an ML model of the study of a defect (r²SCAN, against HSE06's band edges) predicts that a C atom occupying a N lattice site in KP₄N₇ (Pnma) (remark: further charges may be stable) has a defect formation energy E_f (EF at midgap, most favorable chemical potentials) of 1.29 eV.
an ML model of the study of a defect (r²SCAN, against HSE06's band edges) gives Ni in an interstitial position in BeCdGe₂As₄ (I-4) (remark: further charges may be stable) a defect formation energy E_f (EF at midgap, most favorable chemical potentials) of 1.65 eV.
ML-r²SCAN with HSE06 band edges gives a F atom occupying an O lattice site in Ga₄O₅ (Pnma) (at the chemical potential limit most favorable to the defect) (remark: further charges may be stable) a ΔHf (EF = E_VBM + Eg/2) of 0.06 eV.
ML-r²SCAN with HSE06 band edges gives the Sr vacancy in SrSiAsP (I2₁2₁2₁) (at the chemical potential limit most favorable to the defect) (remark: further charges may be stable) a ΔHf (EF = E_VBM + Eg/2) of 1.08 eV.
ML-r²SCAN with HSE06 band edges gives a Sm atom occupying a Ni lattice site in Hf₇Ni₆Sn₁₄O₄₈ (R3) (at the chemical potential limit most favorable to the defect) (remark: further charges may be stable) a ΔHf (EF = E_VBM + Eg/2) of 0.83 eV.
an ML model of the study of a defect (r²SCAN, against HSE06's band edges) predicts that H in an interstitial position in PdS (P4₂/m) (remark: further charges may be stable) has a defect formation energy E_f (EF at midgap, most favorable chemical potentials) of 0.31 eV.
an ML model of the study of a defect (r²SCAN, against HSE06's band edges) predicts that Na on Sr's site in SrTiO3 (R3m) (remark: further charges may be stable) has a defect formation energy E_f (EF at midgap, most favorable chemical potentials) of 0.20 eV.
ML-r²SCAN with HSE06 band edges predicts that the Ag vacancy in Na₂Ag₄P₃Au₃Se₁₂ (P1) (at the chemical potential limit most favorable to the defect) (remark: further charges may be stable) has a ΔHf (EF = E_VBM + Eg/2) of -0.24 eV.
ML-r²SCAN with HSE06 band edges predicts that C on N's site in DyCo(CN)6 (P63/mmc) (in the growth that favours it most) (remark: further charges may be stable) has a ΔHf (EF = E_VBM + Eg/2) of 2.47 eV.
ML-r²SCAN+rVV10 with HSE06 band edges predicts that a Hg-on-Zn antisite defect in MgHgZn₂S₄ (I-42m) (at the chemical potential limit most favorable to the defect) (remark: further charges may be stable) has a ΔHf (EF = E_VBM + Eg/2) of 0.10 eV.
ML-r²SCAN+rVV10 with HSE06 band edges predicts that Cd in an interstitial position in BiScS₃ (P2₁/m) (at the chemical potential limit most favorable to the defect) (remark: further charges may be stable) has a ΔHf (EF = E_VBM + Eg/2) of 0.52 eV.
an ML model of the study of a defect (r²SCAN, against HSE06's band edges, with one trapped carrier's self-interaction removed) gives a Dy atom occupying a Zn lattice site in Zn₂SnS₄ (I-4) (remark: further charges may be stable) a defect formation energy E_f (EF at midgap, most favorable chemical potentials) of 1.29 eV.
an ML model of the study of a defect (r²SCAN, against HSE06's band edges) gives interstitial H in Mg3Zn3Te4Se2 (P-4m2) (remark: further charges may be stable) a defect formation energy E_f (EF at midgap, most favorable chemical potentials) of 1.81 eV.
ML-r²SCAN with HSE06 band edges predicts that Ir on Zn's site in Mg3ZnS4 (P-43m) (in the growth that favours it most) (remark: further charges may be stable) has a ΔHf (EF = E_VBM + Eg/2) of 2.12 eV.
ML-r²SCAN with HSE06 band edges predicts that Se vacancy in Mg3InAlSe6 (R3) (in the growth that favours it most) (remark: further charges may be stable) has a ΔHf (EF = E_VBM + Eg/2) of 1.92 eV.
an ML model of the study of a defect (r²SCAN, against HSE06's band edges) predicts that a Pd atom occupying a Hf lattice site in HfO₂ (P4₂/mnm) (remark: further charges may be stable) has a defect formation energy E_f (EF at midgap, most favorable chemical potentials) of 1.18 eV.